These calculated values have been blurred a little, so none is exact

approximate HSE06 run on m-ZrO2, Si on Zr's site next to a vacancy of Zr (remark: Si_Zr–v_Zr(-4) may not be converged; some electrons of Si_Zr(-2) may be the host's own; v_Zr can rearrange into a lower defect) finished: binding energy for E_F pinned at the conduction band's bottom = 1.23 eV